{"compound": "Cs2Ca(WO3)2", "space_group": "R-3m", "method": "ML-r2SCAN with spin–orbit coupling", "r2SCAN-calculated gap including spin-orbit effects [eV]": 2.4}
{"compound": "Y2BiCoO6", "space_group": "I4/mmm, no. 139", "method": "ML-r2SCAN+U", "speed of sound (longitudinal) [km/s]": 5.8}